Machine-learning estimates, not calculations

With ML-HSE, we obtain for the N-Be pair (Nᵢ–Be(Ga)) in GaN (remark: shallow levels aren't counted) a (+1/0) CTL above the VBM of 1.03 eV.
With ML-predicted HSE, we obtain for the Cu-O pair (Cuᵢ–O(C)) in 4H-SiC (remark: shallow levels aren't counted) a (+3/+1) CTL above the VBM of 0.9 eV.
With ML-HSE, we obtain for the vacancy-Ca pair (v(Zn)–Ca(Zn)) in ZnO (remark: shallow levels aren't counted) a (0/-1) CTL above the VBM of 0.8 eV.
Calculations on the W-Li pair (W(Hf)–Li(Hf)) in baddeleyite-type HfO₂ with ML-estimated HSE (remark: shallow levels aren't counted) yield a (+1/-1) CTL above the VBM of 1.23 eV.
Calculations on the Na-Mg pair (Na(Ga)–Mg(Ga)) in β-Ga₂O₃ with surrogate HSE (remark: shallow levels aren't counted) yield a (0/-1) CTL above the VBM of 1.24 eV.
Calculations on the Zn-C pair (Zn(Zr)–C(Hf)) in HfZrO₄ (space group #7) (chemically ordered alloy) with surrogate HSE (remark: shallow levels aren't counted) yield a (-2/-4) CTL above the VBM of 4.61 eV.
With surrogate HSE, we obtain for the Fe-vacancy pair (Feᵢ–v(O)) in hexagonal La₂O₃ (remark: shallow levels aren't counted) a (+6/+5) CTL above the VBM of 0.52 eV.
Calculations on the Re-As pair (Re(Ga)–As(Ga)) in GaAs with ML-predicted HSE (remark: shallow levels aren't counted) yield a (+1/0) CTL above the VBM of 0.79 eV.
Calculations on the vacancy-vacancy pair (v(Al)–v(Al)) in alpha-Al₂O₃ (space group #167) with ML-estimated HSE (remark: shallow levels aren't counted) yield a (+2/+1) CTL above the VBM of 0.79 eV.
Calculations on the Mn-Sn pair (Mnᵢ–Sn(Al)) in rhombohedral perovskite LaAlO₃ with estimated HSE (remark: shallow levels aren't counted) yield a (+5/+4) CTL above the VBM of 0.82 eV.
With ML-predicted HSE, we obtain for Si on Zn's site next to Sn on Zn's site in InGaZnO4 (space group P2/m) (an ordered alloy) (remark: shallow levels aren't counted) a (+4/+2) CTL above the VBM of 2.47 eV.
With ML-estimated HSE, we obtain for the vacancy-Mn pair (v(S)–Mn(W)) in tungstenite (WS₂) (space group #194) (remark: shallow levels aren't counted) a (+1/0) CTL above the VBM of 0.12 eV.